{"formula": "Ti2InAg", "sg": "P4/nmm", "xc": "ML-DFT-PBEsol", "electron-phonon resistivity at 300 K [μΩ·cm]": 34.3}
{"formula": "1L-WSe₂ contacted by tungsten disilicide (110)", "xc": "ML-r2SCAN+rVV10 with HSE06 band edges", "remark": "this method failed a lab check", "barrier height ΦBn [eV]": 0.63}
{"formula": "triclinic CrFeAgH₁₂N₃F₁₀", "sg": "#1", "xc": "ML-hybrid DFT (HSE06)", "clamped-ion dielectric permittivity ε(∞)": 2.38}
{"formula": "1L-SnS contacted by titanium ditelluride", "xc": "ML-r2SCAN+rVV10", "unrelaxed separation energy per unit area [J/m²]": 0.33}
{"formula": "tetragonal NaHgAs", "sg": "#129", "xc": "ML-DFT (r2SCAN)", "incompressibility [GPa]": 37.1}
{"formula": "amorphous CoFeZrP (atomic ratio Co:Fe:Zr:P = 42:33:12:13)", "xc": "ML-DFT (r2SCAN)", "remark": "a learned potential made the glass; the modulus is about 15% above a fully relaxed glass's", "tensile modulus [GPa]": 146}
{"formula": "orthorhombic Cu₂CdSnSe₂S₂", "sg": "#42", "case": "substitutional In impurity at the Cd site", "xc": "ML-r2SCAN with HSE06 band edges", "remark": "further charges may be stable", "(0/+) level relative to the valence band maximum [eV]": 0.85}
{"formula": "Fm-3m Cu(110) on Fddd BaAu2P4(001)", "xc": "ML-r2SCAN+rVV10 with HSE06 band edges", "remark": "this method failed a lab check", "barrier height ΦBn [eV]": 0.39}
{"formula": "NaMnMgSiSe4", "sg": "I-4", "case": "(110) surface", "xc": "an ML model of the study of adsorption in HSE06+D4 (starting from r2SCAN's structures)", "sulfur adsorption energy E_ads at the HSE06-D4 level [eV]": -0.57}
{"formula": "1L-PtSe₂ contacted by yttrium (0001)", "xc": "ML-r2SCAN+rVV10", "unrelaxed separation energy per unit area [J/m²]": 3.20}
{"formula": "trigonal AuNb₂S₄", "sg": "#156", "xc": "ML-r2SCAN+rVV10", "G [GPa]": 32.1}
{"formula": "two-layer TaNi₂V₃ slab", "xc": "ML-r2SCAN+rVV10", "remark": "this method failed a lab check", "work of separation W_sep [J/m²]": 0.396}